Estimated by a model fitted to DFT

Va_{P}-mediated N_{P} diffusion in cubic GaP (space group F-43m) (zinc-blende, charge state -2) was studied in ML-HSE, where its migration barrier equals 2.75 eV.

Within estimated r²SCAN, Cr hopping between interstitial positions in monoclinic ordered Hf0.5Zr0.5O2 (space group Pc) (ordered ferroelectric, charge state +1) is found to have a migration barrier of 2.24 eV.